crystal, theory, remark, result
In0.375Al0.1875Ga0.4375As/In0.125Ga0.875Sb on GaSb(001), ML-HSE06+SOC, this method failed a lab check, ΔEv (In0.375Al0.1875Ga0.4375As relative to In0.125Ga0.875Sb) -0.50 eV
junction between AlAs and Ge0.4375Si0.5625 on GaAs(110), ML-HSE06+SOC, this method failed a lab check, ΔEv (AlAs relative to Si0.5625Ge0.4375) -0.82 eV
junction between AlSb0.4375As0.5625 and Al0.1875In0.8125As on InP(001), ML-HSE06+SOC, this method failed a lab check, ΔEv (AlAs0.5625Sb0.4375 relative to In0.8125Al0.1875As) -0.05 eV
junction between AlSb0.375As0.625 and GaAs on In0.625Al0.375As(001), ML-HSE06+SOC, this method failed a lab check, ΔEv (AlAs0.625Sb0.375 relative to GaAs) -0.29 eV
In0.4375Al0.375Ga0.1875As0.9375P0.0625/Al0.5625Ga0.4375As0.375Sb0.625 on GaAs(001), ML-HSE06+SOC, this method failed a lab check, ΔEv (In0.4375Al0.375Ga0.1875As0.9375P0.0625 relative to Al0.5625Ga0.4375As0.375Sb0.625) -0.67 eV
junction between Al0.25Ga0.75As0.25P0.75 and GaAs on GaAs(001), ML-HSE06+SOC, this method failed a lab check, ΔEv (Al0.25Ga0.75As0.25P0.75 relative to GaAs) -0.35 eV
junction between Ga0.6875In0.3125As and AlP on Si0.15625Ge0.84375(001), ML-HSE06+SOC, this method failed a lab check, ΔEv (In0.3125Ga0.6875As relative to AlP) 1.04 eV
InAs0.5625P0.4375/In0.25Ga0.75As0.1875Sb0.8125 on InP(001), ML-HSE06+SOC, this method failed a lab check, ΔEv (InAs0.5625P0.4375 relative to In0.25Ga0.75As0.1875Sb0.8125) -0.88 eV
junction between Ge0.65625Si0.34375 and Ge0.25Si0.75 on Si0.25Ge0.75(110), ML-HSE06+SOC, this method failed a lab check, ΔEv (Si0.34375Ge0.65625 relative to Si0.75Ge0.25) 0.23 eV
junction between In0.5Ga0.5P0.9375Sb0.0625 and In0.5Al0.1875Ga0.3125As on In0.3125Ga0.6875As(001), ML-HSE06+SOC, this method failed a lab check, ΔEv (In0.5Ga0.5P0.9375Sb0.0625 relative to In0.5Al0.1875Ga0.3125As) -0.17 eV
junction between In0.25Ga0.75As0.4375P0.5625 and GaP0.125As0.875 on GaAs(110), ML-HSE06+SOC, this method failed a lab check, ΔEv (In0.25Ga0.75As0.4375P0.5625 relative to GaAs0.875P0.125) -0.18 eV
junction between In0.6875Al0.3125As0.875P0.125 and GaP0.6875As0.3125 on GaAs(001), ML-HSE06+SOC, this method failed a lab check, ΔEv (In0.6875Al0.3125As0.875P0.125 relative to GaAs0.3125P0.6875) 0.20 eV
junction between Mg0.375Cd0.0625Zn0.5625O and Ga0.6875Al0.3125N on Al0.5Ga0.5N(0001), ML-HSE06+SOC, this method failed a lab check, ΔEv (Mg0.375Cd0.0625Zn0.5625O relative to Al0.3125Ga0.6875N) 0.02 eV
junction between In0.5625Al0.1875Ga0.25As0.625P0.375 and AlSb0.5625P0.4375 on In0.3125Al0.6875As0.875Sb0.125(001), ML-HSE06+SOC, this method failed a lab check, ΔEv (In0.5625Al0.1875Ga0.25As0.625P0.375 relative to AlP0.4375Sb0.5625) -0.19 eV
junction between Ge0.53125Si0.46875 and Ge0.03125Si0.96875 on Ge(110), ML-HSE06+SOC, this method failed a lab check, ΔEv (Si0.46875Ge0.53125 relative to Si0.96875Ge0.03125) 0.25 eV
junction between In0.9375Al0.0625As0.5P0.5 and InP0.8125As0.1875 on GaSb(110), ML-HSE06+SOC, this method failed a lab check, ΔEv (In0.9375Al0.0625As0.5P0.5 relative to InAs0.1875P0.8125) 0.07 eV